Estimates, from a fitted model

# ML-estimated Young's modulus [GPa]; ML-estimated shear modulus G [GPa]
Fm-3m Ti$_{0.378}$Zr$_{0.162}$Ta$_{0.22}$V$_{0.24}$C = 470, 195
MgGd$_2$Si$_2$ = 130, 58
Pr$_{0.3}$Sm$_{0.7}$ = 45, 17.8
CsP4Ag11O16 = 39, 14.7
YLa$_2$ = 41, 16.2
Ta$_{2.95}$Ti$_{5.05}$O$_{0.02}$ = 76, 28.7
Cu$_{0.9}$Ni$_{0.1}$ = 150, 54
MnCaSrSi$_2$ = 90, 39.8
Al$_2$BaCo$_2$O$_7$ = 130, 48.8
V$_{3.8}$Se$_{0.2}$ = 140, 54
SnLi$_4$O$_4$ = 130, 51
Ba$_{0.42}$Ni$_4$Sb$_{7.72}$Sn$_{4.28}$ = 110, 43.1
SnZr$_2$MgSr$_2$O$_9$ = 220, 90
Ti$_{0.6}$V$_{0.4}$C = 480, 199
CoZrGe = 230, 87
Sc$_{1.19}$Yb$_{0.81}$Si$_2$O$_7$ = 200, 71